compound, space group, case, theory, remark, result
C₁₄H₁₄LiN₂O₅Cd₂, "C2/c, monoclinic", -, ML-r²SCAN+rVV10, -, B0 22.1 GPa
beryllium arsenide, "Ia3̄, cubic", -, ML-r²SCANh, -, ΔEf -0.16 eV per atom
amorphous Al57Si30Sr13 oxide, -, -, ML-HSE06 hybrid DFT, a learned potential made the glass, estimated bandgap energy with band tails included 5.39 eV
non-crystalline SnHfOx (Sn:Hf = 85:15), -, -, ML-r2SCAN meta-GGA, a learned potential made the glass, ε(0) 15.2
AlTi₂W, "Fm3̄m, cubic", "W diffusing interstitially, path: the easiest", ML-r²SCAN on a learned potential's paths, -, E_mig 0.51 eV
NiSi₂ deposited on AlGaN₂(0001), -, -, ML-r²SCAN with HSE06 band edges, this method failed a lab check, Schottky barrier Φn 1.35 eV
Bi₆PtRh(100) surface, "I4mm, tetragonal", -, an ML model of the study of adsorption in HSE06+D4 (starting from r²SCAN+rVV10's structures), -, CO adsorption energy (HSE06+D4) -1.37 eV
monolayer GaTe/Tl(101̄0) interface, -, -, ML-r²SCAN+rVV10 with HSE06 band edges, this method failed a lab check, Schottky barrier Φn 0.39 eV
CrPd₆Rh, "P4/mmm, tetragonal", -, ML-r2SCAN meta-GGA, -, ΔEf -0.04 eV per atom
Al₆Ba₃KNaO₁₂, "P1̄, triclinic", temperature: 300, ML-r2SCAN meta-GGA, -, "isotopically pure average lattice thermal conductivity at 300 K (r2SCAN, BTE) 2.31 W/(m K)"
Li₂MgZr(110) surface, "Fm3̄m, cubic", -, ML-r2SCAN meta-GGA, -, surface energy γ 0.91 J/m2
non-crystalline Se₀.₅₃Zn₀.₂₉Ge₀.₁₈, -, -, ML-r²SCAN with HSE06's shift, a learned potential made the glass; this method failed a lab check, estimated band gap energy by the Tauc method 1.61 eV
HfSc4Be3, P4/mmm, -, ML-r2SCAN meta-GGA, -, estimated band-gap energy 0.00 eV
Na₃Se₄V(102̄) surface, "P2₁, monoclinic", from the bulk band edges, ML-r2SCAN meta-GGA, -, E_vac − E_VBM 4.98 eV
P-3m1 Ta2C(01-11) on P63/mmc Hf(10-11), -, -, ML-r²SCAN+rVV10, this method failed a lab check, work of separation 4.30 J/m2
NaAg3Ta4O12, Imma, (120) surface, ML-r2SCAN meta-GGA, -, E_vac − E_VBM 5.73 eV
non-crystalline Nb₀.₄₉Al₀.₃Si₀.₂₁O₂.₁, -, -, ML-r²SCAN+rVV10, a learned potential made the glass, energy of formation ΔEf -2.95 eV per atom
BiSc₂, "P4/nmm, tetragonal", -, ML-r²SCAN+rVV10, -, ΔEf -0.67 eV per atom
Ca5In12Ge25N8, Cmmm, (010) surface, ML-r2SCAN meta-GGA, -, WF 4.09 eV
FrRbO2, C2/c, -, ML-r²SCAN+D4, -, estimated band-gap energy 1.98 eV
In4TaS5, P3m1, -, ML-r2SCAN meta-GGA, -, B0 24.2 GPa
TaRu on Si(110), -, -, ML-r²SCAN with HSE06 band edges, this method failed a lab check, Schottky barrier Φn 0.56 eV
MgAu6Ag5, Cmmm, -, ML-r2SCAN meta-GGA, -, estimated band-gap energy 0.00 eV
β-Al₀.₇₅In₀.₅Ga₀.₇₅O₃/β-Ga₁.₂₅Al₀.₇₅O₃ on β-AlIn₀.₅Ga₀.₅O₃(010), -, -, an ML model of a dielectric-dependent hybrid+SOC, this method failed a lab check, valence band lineup (β-Al₀.₇₅In₀.₅Ga₀.₇₅O₃ measured from β-Al₀.₇₅Ga₁.₂₅O₃) -0.02 eV